A fitted model's guesses for materials that may not exist (not simulated directly)

calcium magnesium nitride (P-3m1, trigonal), Pt replacing N; ML-HSE06 (remark: further charges may be stable); trap depth Ec − Et (+/0): 1.5 eV
Y3ONS2 (C2/m, monoclinic), F replacing O; ML-r2SCAN with HSE06 band edges (remark: further charges may be stable); trap depth Ec − Et (+/0): 0.0 eV
YSbSe3 (P21/m, monoclinic), Mo replacing Sb; ML-r2SCAN+rVV10 with HSE06 band edges (remark: further charges may be stable); trap depth Ec − Et (+/0): 1.1 eV
Sr3Al2Sb4 (C2/c, monoclinic), W replacing Sb; ML-HSE06 (remark: further charges may be stable); trap depth Ec − Et (+/0): 1.0 eV
HgGa2Se4 (I-4), Ce on Hg's site; ML-r2SCAN with HSE06 band edges (remark: further charges may be stable); trap depth Ec − Et (+/0): 0.0 eV
Sc7CoO12 (P-1), Bi on Sc's site; ML-r2SCAN with HSE06 band edges (remark: further charges may be stable); trap depth Ec − Et (+/0): 2.1 eV
Ca2Bi2Se5 (P-3m1), La on Ca's site; ML-r2SCAN+rVV10 with HSE06 band edges (remark: further charges may be stable); trap depth Ec − Et (+/0): 0.0 eV
Ba3SrTa2O9 (P-3m1), F on O's site; ML-r2SCAN with HSE06 band edges (remark: further charges may be stable); trap depth Ec − Et (+/0): 0.3 eV
BaNbSbO6 (P-31c, trigonal), W replacing Nb; ML-HSE06 (remark: further charges may be stable); trap depth Ec − Et (+/0): 0.9 eV
RbZn4In3As3PSe3 (P-1, triclinic), Al replacing Zn; ML-HSE06 (remark: further charges may be stable); trap depth Ec − Et (+/0): 0.0 eV
BaSr5Te6 (C2/m, monoclinic), Tb replacing Sr; ML-HSE06 (remark: further charges may be stable; 4f levels left out); trap depth Ec − Et (+/0): 0.1 eV
K3Li9Al4As8 (P-1, triclinic), Li self-interstitial; ML-HSE06 (remark: further charges may be stable); trap depth Ec − Et (+/0): 0.0 eV